Output of a DFT surrogate

With ML-r²SCAN+rVV10, we obtain for La2SnO5 (Fddd, #70) a bulk modulus of 113 GPa.
With ML-r²SCAN+U, we obtain for CuSi2O5 (P21/c, #14) a bulk modulus of 55 GPa.